Machine-learning estimates for real and hypothetical materials

crystal & space group & system & functional & remark & result \\
\hline
C₁₄H₁₂FPO₂ & P2₁ & - & ML-r²SCAN+rVV10 & - & mh* 9.2 m_0 \\
titanium tantalum carbide Ti₃Ta₂C₅ & C2/m & (100) face & ML-DFT (r2SCAN) & - & WF 3.78 eV \\
R3m MoS2(0001) on Fm-3m Xe(111) & - & - & ML-r²SCAN+rVV10 with HSE06 band edges & - & VBO (MoS₂ relative to Xe) 2.36 eV \\
nickel platinum silicide NiPtSi₄ & P4/mmm & - & ML-DFT (r2SCAN) & - & room-temperature resistivity 13.6 micro-ohm cm \\
Tm2SiO5 & P-1 & interstitial H & an ML model of the study of a defect (r²SCAN, against HSE06's band edges) & further charges may be stable & ΔHf of the defect at EF = E_VBM + Eg/2 in its most favorable growth limit 1.27 eV \\
Zr5Pb3 & P63/mcm & (10-11) surface & ML-r²SCAN+rVV10 & - & surface energy per unit area 1.68 J/m2 \\
SmYGe₂Ru₂ & P1 & - & ML-DFT (r2SCAN) & - & unscreened plasma frequency 1.81 eV \\
radium vanadium oxide RaV₅O₇ & P2₁ & - & ML-r²SCAN+U & - & incompressibility 144 GPa \\
C₂₂H₃₂N₂O₅ & P1 & - & ML-hybrid DFT (HSE06) & - & estimated electronic band gap 4.85 eV \\
Pt with Y in solid solution (400 K) & - & - & ML-DFT (r2SCAN) & - & Gibbs free energy of grain boundary segregation -0.78 eV \\
Y35Zn5Pt32 & Fm-3m & (110) surface & ML-DFT (r2SCAN) & - & WF 3.30 eV \\
intermetallic Mg₂V₆Ni₁₃ & C2/m & - & ML-r²SCAN+U & - & unscreened plasma frequency 1.83 eV \\